Source of all values: a machine-learned model estimating the named method's output, not calculations or measurements. Some random noise has been added.

The value we adopt for the surrogate r²SCAN film-substrate work of separation (including relaxation, with the impurity remaining on the surface where it is more stable) of an overlayer of Fe (110) on Sn-terminated Zr$_2$SnC (0001) with an amount of F equivalent to 0.33 ML at the buried interface (remark: not checked against measurements) is 1.2 J/m².
Property: binding energy (positive if they attract) (between neutral defects); system: a Na_{i}-Pt_{i} pair in diamond cubic Si (No. 227); surrogate HSE value: 1.4 eV.
The short answer is that the surrogate HSE binding energy (positive if they attract) (between neutral defects) for Br on O's site next to interstitial Mn in HfO2 (Pca21) is -0.3 eV.
Entry for a defect pair in 1L WS$_2$ with Ga at a site normally held by W next to a single vanadium adatom (remark: all defects neutral): surrogate HSE pairwise binding energy = 3.5 eV.
The complex binding energy (neutral defects, energy released on pairing) that surrogate HSE assigns to interstitial Nb next to interstitial vanadium in monoclinic HfO2 (P21/c) is about 1.2 eV.
For the E$_{bind}$ (neutral defects, energy released on pairing) of the Re$_\text{Al}$-Sb$_\text{O}$ associate in corundum (Al$_2$O$_3$), surrogate HSE yields 1.4 eV.
For an extra Ta atom between lattice sites added to a monovacancy with one Bi substituted in its first shell in diamond cubic Si (Fd-3m) (remark: all defects neutral), the interstitial-to-cluster binding energy at the surrogate HSE level of theory is 3.0 eV.
We report the surrogate r2SCAN+rVV10 relaxed separation energy per unit area for Ag (001) on W-terminated WC (0001) with F at a dose of 8.0e14 cm^-2 where the two meet (remark: this method has passed no lab check, and failed one on pairs that react) as 1.05 J/m².
Entry for vanadium at an interstitial site at the buried interface of PtPb$_4$ (relaxed from COD 1539051)-covered Ge (111) (remark: an idealized interface): surrogate r²SCAN segregation energy (final minus initial energy as the dopant leaves the semiconductor interior for the best interface site) = about -1.8 eV.
We consider the complex formed when an extra Na atom between lattice sites joins a vacancy with one Se on neighbouring lattice sites in diamond-cubic Ge (No. 227), for which the surrogate HSE neutral-interstitial binding energy is 1.3 eV.
When Mo (110) in contact with SrO-terminated SrTiO$_3$ (001) across an interface containing 4.9e14 O atoms per square centimetre (remark: not checked against measurements) is treated with surrogate r²SCAN, the impurity-modified work of separation is about 0.80 J/m².
With exchange and correlation described by surrogate HSE, the binding energy of the complex (positive if bound) for neutral pair from neutral constituents for a pair made of phosphorus substituting for oxygen and an interstitial iron atom in rutile O₂Sn is 2.47 eV.
Density functional theory with surrogate HSE puts the binding energy (positive if they attract) (between neutral defects) for Ca replacing Al paired with Ru replacing Al in AlAs at about 0.5 eV.
